Ca<sub>2</sub>Pt<sub>4</sub>In<sub>3</sub>Sn [P-4m2] | ML-r2SCAN meta-GGA | visible light transmission (VLT) through a 10 nm film 35.6 %
VRuRh<sub>6</sub>Ir [Cmmm] | ML-r2SCAN meta-GGA | visible light transmission (VLT) through a 10 nm film 7.99 %
Ca<sub>4</sub>As<sub>2</sub>Ir<sub>3</sub>Pt [C2/c] | ML-r2SCAN meta-GGA | visible light transmission (VLT) through a 10 nm film 32.3 %
La<sub>4</sub>BiN<sub>3</sub> [Pm-3m] | ML-r2SCAN meta-GGA | visible light transmission (VLT) through a 10 nm film 49.4 %
Sr<sub>3</sub>S<sub>7</sub>Ir<sub>2</sub> [R-3m] | ML-r2SCAN meta-GGA | visible light transmission (VLT) through a 10 nm film 60.9 %
LuRu<sub>4</sub>B<sub>4</sub> [I4<sub>1</sub>/acd] | ML-r2SCAN meta-GGA | visible light transmission (VLT) through a 10 nm film 16.8 %
WMnPd6 [P4/mmm] | ML-r2SCAN meta-GGA | visible light transmission (VLT) through a 10 nm film 10.9 %
MgCu3Zn2 [Cmcm] | ML-r2SCAN meta-GGA | visible light transmission (VLT) through a 10 nm film 29.5 %